| Formula | Method | Remark | Unrelaxed interfacial separation energy per unit area [J/m²] |
|---|---|---|---|
| FeBa/HfO2 interface | ML-r²SCAN | a learned potential made the glass | 2.17 |
| Sr3W/HfO2 interface | ML-r²SCAN | a learned potential made the glass | 2.65 |
| largely disordered Tl3W/HfO2 interface | ML-r²SCAN | a learned potential made the glass | 0.64 |
| crystalline TaWN2/ZrO2 interface | ML-r²SCAN | a learned potential made the glass | 1.37 |